Approximate values from a learned model (not first-principles results):

- P$_{16}$PdPt$_7$ScY$_7$ in P3, trigonal: ML-r²SCAN interband ε2 (3 eV) 13.8
- YIrBC in Cmme: ML-r²SCAN interband ε2 (3 eV) 10.9
- RuSi$_4$Ti in F222, orthorhombic: ML-r²SCAN interband ε2 (3 eV) 18.6
- ZrIr3H4 in P63/m: ML-r²SCAN interband ε2 (3 eV) 15.1
- Au$_2$Cu$_9$Pr in P6$_3$/mmc, hexagonal: ML-r²SCAN interband ε2 (3 eV) 10.3
- AlCa$_2$Cu$_2$In$_3$Pt$_8$ in P4/nmm, tetragonal: ML-r²SCAN interband ε2 (3 eV) 9.9
- AgMnSe$_2$ in P$\bar{3}$m1, trigonal: ML-r2SCAN+rVV10 interband ε2 (3 eV) 8.4
- Ba3La2Hf5Ir5 in P4/nmm: ML-r²SCAN interband ε2 (3 eV) 12.2